Machine-learning estimates, not calculations

At the ML-HSE level, N on O's site next to interstitial K in monoclinic HfO2 in P21/c (remark: shallow levels aren't counted) shows a transition level ε(+2/0) measured from the VBM of 1.51 eV. At the ML-predicted HSE level, a zirconium–barium defect pair (Zr_Zn–Ba_In) in ZnGaInO4 in P2/m (ordered alloy) (remark: shallow levels aren't counted) shows a transition level ε(+2/+1) measured from the VBM of 0.26 eV. At the ML-predicted HSE level, a phosphorus–lithium defect pair (P_O–Li_Zr) in ordered Hf0.5Zr0.5O2 in Pc (ordered alloy) (remark: shallow levels aren't counted) shows a transition level ε(0/−2) measured from the VBM of 3.33 eV. According to ML-predicted HSE, a chlorine–zirconium defect pair (Cl_i–Zr_Si) in diamond cubic Si (remark: shallow levels aren't counted) has a transition level ε(+1/0) measured from the VBM of 1.14 eV. According to ML-HSE, a lithium–fluorine defect pair (Li_i–F_i) in wurtzite GaN (remark: shallow levels aren't counted) has a transition level ε(+2/0) measured from the VBM of 0.28 eV. According to surrogate HSE, a zinc–silicon defect pair (Zn_Al–Si_N) in wurtzite AlN (remark: shallow levels aren't counted) has a transition level ε(+3/+2) measured from the VBM of 1.01 eV. At the estimated HSE level, a nitrogen–tellurium defect pair (N_i–Te_O) in θ-Al2O3 (remark: shallow levels aren't counted) shows a transition level ε(+2/+1) measured from the VBM of 1.58 eV. At the ML-HSE level, a chlorine–carbon defect pair (Cl_C–C_Si) in 3C-SiC (remark: shallow levels aren't counted) shows a transition level ε(+3/+2) measured from the VBM of 0.62 eV.